1. CaMg2As2(0001)/AgCoO2(0001) heterojunction: ML-r2SCAN+rVV10 with HSE06 band edges valence band offset ΔEv (positive if lower in AgCoO2) 0.69 eV
2. KN3(001)/cubic Sn(100) heterojunction: ML-r2SCAN+rVV10 with HSE06 band edges valence band offset ΔEv (positive if lower in Sn) -2.78 eV
3. Ba4As2O(001)/cubic CdSe(110) heterojunction: ML-r2SCAN+rVV10 with HSE06 band edges valence band offset ΔEv (positive if lower in CdSe) 1.01 eV
4. AlTaO4(010)/KLaO2(0001) heterojunction: ML-r2SCAN+rVV10 with HSE06 band edges valence band offset ΔEv (positive if lower in KLaO2) -3.90 eV
5. Pmc21 AlGaN2(100) [wurtzite (11-20)] on P-3m1 BaMg2Sb2(0001), fit 2: ML-r2SCAN+rVV10 with HSE06 band edges valence band offset ΔEv (positive if lower in BaMg2Sb2) -1.82 eV
6. tetragonal PbTiO3(100)/hexagonal GaN(10-10) heterojunction: ML-r2SCAN+rVV10 with HSE06 band edges valence band offset ΔEv (positive if lower in GaN) -0.31 eV
7. P21/c GeS2(001) on Pm-3m K3AuO(110): ML-r2SCAN+rVV10 with HSE06 band edges valence band offset ΔEv (positive if lower in K3AuO) -2.37 eV
8. Fm-3m SrF2(111) on P6322 BaAl2O4(0001): ML-r2SCAN+rVV10 with HSE06 band edges valence band offset ΔEv (positive if lower in BaAl2O4) -2.39 eV
9. ZrSe3(101)/InGa3N4(010) [wurtzite (11-20)] heterojunction: ML-r2SCAN+rVV10 with HSE06 band edges valence band offset ΔEv (positive if lower in InGa3N4) 1.02 eV
10. Cs2P3(111)/trigonal SiO2(10-11) heterojunction, coincidence cell 2: ML-r2SCAN+rVV10 with HSE06 band edges valence band offset ΔEv (positive if lower in SiO2) 5.79 eV
11. InGa3N4(010) [wurtzite (11-20)]/GaAs(100) heterojunction: ML-r2SCAN+rVV10 with HSE06 band edges valence band offset ΔEv (positive if lower in GaAs) -0.99 eV
12. SiC2N4(100)/MgBr2(0001) heterojunction: ML-r2SCAN+rVV10 with HSE06 band edges valence band offset ΔEv (positive if lower in MgBr2) 0.23 eV